{"compound": "hexagonal B₂Zr", "space_group": "P6/mmm", "system": "V_Zr⁰, Zr-rich regime", "method": "ML-r2SCAN", "defect formation energy [eV]": 5.71}
{"compound": "tetragonal CuNa₂O₂Rb", "space_group": "I4mm", "system": "V_O⁰, O-rich regime", "method": "ML-r2SCAN", "defect formation energy [eV]": 4.62}
{"compound": "orthorhombic AgCsNpSe₃", "space_group": "Cmcm", "system": "V_Se⁰, Se-rich regime", "method": "ML-r²SCAN+rVV10", "defect formation energy [eV]": 2.74}
{"compound": "hexagonal Ir₃La₂Rh", "space_group": "P6₃/mmc", "system": "V_Rh⁰, Rh-rich regime", "method": "ML-r2SCAN", "defect formation energy [eV]": 2.03}
{"compound": "monoclinic O₂₄Ti₇Zr₅", "space_group": "Pc", "system": "V_O⁰, O-rich regime", "method": "ML-r2SCAN", "defect formation energy [eV]": 5.22}
{"compound": "tetragonal BiCo₁₆Fe₉Si₃Sn₃", "space_group": "P4/mbm", "system": "V_Si⁰, Si-rich regime", "method": "ML-r2SCAN", "defect formation energy [eV]": 2.23}
{"compound": "orthorhombic AuCaPtSr", "space_group": "Amm2", "system": "V_Sr⁰, Sr-rich regime", "method": "ML-r2SCAN", "defect formation energy [eV]": 2.97}
{"compound": "Ba2TiSeS3", "space_group": "Immm", "system": "neutral Ti vacancy, Ti-rich", "method": "ML-r²SCAN+rVV10", "defect formation energy [eV]": 6.69}
{"compound": "cubic InNbPd₂", "space_group": "Fm3̄m", "system": "V_Pd⁰, Pd-rich regime", "method": "ML-r2SCAN", "defect formation energy [eV]": 1.08}
{"compound": "trigonal Ga₃Ru₂", "space_group": "P3̄m1", "system": "V_Ga⁰, Ga-rich regime", "method": "ML-r2SCAN", "defect formation energy [eV]": 2.06}
{"compound": "monoclinic InLiMo₂O₈", "space_group": "C2/c", "system": "V_O⁰, O-rich regime", "method": "ML-r2SCAN", "defect formation energy [eV]": 4.07}
{"compound": "trigonal Ba₄LiSbTe₃", "space_group": "P3m1", "system": "V_Te⁰, Te-rich regime", "method": "ML-r²SCAN+rVV10", "defect formation energy [eV]": 4.46}
{"compound": "Hg2GeSiP4", "space_group": "I-4", "system": "neutral Ge vacancy, Ge-rich", "method": "ML-r²SCAN+rVV10", "defect formation energy [eV]": 1.99}
{"compound": "tetragonal AuPd₆V", "space_group": "P4/mmm", "system": "v_Au⁰, Au-rich regime", "method": "ML-r2SCAN", "defect formation energy [eV]": 1.42}
{"compound": "tetragonal Si₃SrW₅", "space_group": "P4mm", "system": "V_Sr⁰, Sr-rich regime", "method": "ML-r2SCAN", "defect formation energy [eV]": 2.79}
{"compound": "monoclinic Ca₂MoO₈V", "space_group": "P2₁/c", "system": "v_O⁰, O-rich regime", "method": "ML-r2SCAN", "defect formation energy [eV]": 0.44}
{"compound": "Mg5TeSe3S", "space_group": "P3m1", "system": "neutral Te vacancy, Te-rich", "method": "ML-r2SCAN", "defect formation energy [eV]": 2.21}
{"compound": "monoclinic Ge₃Li₆S₈Te₂Zn", "space_group": "C2", "system": "V_S⁰, S-rich regime", "method": "ML-r²SCAN+rVV10", "defect formation energy [eV]": 1.99}
{"compound": "monoclinic Ge₉Rh₃Sr₂", "space_group": "C2/c", "system": "V_Ge⁰, Ge-rich regime", "method": "ML-r2SCAN", "defect formation energy [eV]": 0.97}
{"compound": "Bi2RuO7", "space_group": "Cmcm", "system": "neutral Bi vacancy, Bi-rich", "method": "ML-r²SCAN+rVV10", "defect formation energy [eV]": 5.38}
{"compound": "Sr2PtZn", "space_group": "P63/mmc", "system": "neutral Sr vacancy, Sr-rich", "method": "ML-r2SCAN", "defect formation energy [eV]": 2.12}
{"compound": "trigonal BaCa₂P₂", "space_group": "P3̄m1", "system": "V_Ca⁰, Ca-rich regime", "method": "ML-r²SCAN+rVV10", "defect formation energy [eV]": 4.94}
{"compound": "Ti8Hg6N5", "space_group": "P-3m1", "system": "neutral N vacancy, N-rich", "method": "ML-r2SCAN", "defect formation energy [eV]": 4.04}
{"compound": "PdBaTe4", "space_group": "P2/c", "system": "neutral Pd vacancy, Pd-rich", "method": "ML-r²SCAN+rVV10", "defect formation energy [eV]": 1.44}